Machine-learning estimates, not calculations

beta-Ga2O3 (C2/m), B_Ga substitution paired with a Hf_Ga substitution
functional: surrogate HSE06
energy gain upon B_Ga(0) + Hf_Ga(+1) → B_Ga–Hf_Ga(+1): 0.19 eV